{"compound": "TiO2", "space_group": "Immm", "system": "neutral Ti vacancy, Ti-rich", "method": "ML-r2SCAN meta-GGA", "E_form [eV]": 13.68}
{"compound": "C6H6CoN10O2Se", "space_group": "P-1", "system": "(102) facet, from the bulk band edges", "method": "ML-r2SCAN+rVV10", "E_vac − E_VBM [eV]": 5.58}